Estimates for ideal, clean interfaces

ML-r2SCAN+rVV10 gives the α-W(100)/SrMg(100) interface a work of separation of 2.8 J m⁻².
ML-r2SCAN+rVV10 predicts that the GaS(0001)/BaZrO3(100) interface has a work of separation of 0.44 J m⁻².
ML-r2SCAN+rVV10 predicts that the LaGaO3(001)/cubic GaN(110) interface has a work of separation of 2.49 J m⁻².
ML-r2SCAN+rVV10 gives the SrHg(110)/ZnGeAs2(110) interface (remark: this method failed a lab check: work of separation) a work of separation of 1.62 J m⁻².
ML-r2SCAN+rVV10 gives the Ti3Ge(101)/YPd3(111) interface a work of separation of 3.17 J m⁻².
ML-r2SCAN+rVV10 gives the Ni2Ge(101)/SnO2(110) interface (remark: this method failed a lab check: work of separation) a work of separation of 1.53 J m⁻².
ML-r2SCAN+rVV10 gives the Zr2InN(10-10)/Ca3SnO(110) interface (remark: this method failed a lab check: work of separation) a work of separation of 0.89 J m⁻².
ML-r2SCAN+rVV10 gives the wurtzite CuI(10-10)/BaCu2Se2(100) interface a work of separation of 0.61 J m⁻².
ML-r2SCAN+rVV10 predicts that the SbI3(01-12)/Na2S5(011) interface has a work of separation of 0.34 J m⁻².
ML-r2SCAN+rVV10 gives the CuInTe2(001)/YNiSb(110) interface a work of separation of 1.61 J m⁻².
ML-r2SCAN+rVV10 predicts that W(110) on a TeO2(101) substrate (remark: this method failed a lab check: a work of adhesion's change between two substrates) has a work of separation of 2.91 J m⁻².
ML-r2SCAN+rVV10 gives the SrN2O6(100)/Bi2TeO6(010) interface a work of separation of 0.65 J m⁻².